YMn3Pd12 (No. 123); ML-DFT-r2SCAN; stiffness coefficient c$_{66}$ 77.0 GPa
La2CuIn3 (Pmm2); ML-DFT-r2SCAN; stiffness coefficient c$_{66}$ 39.6 GPa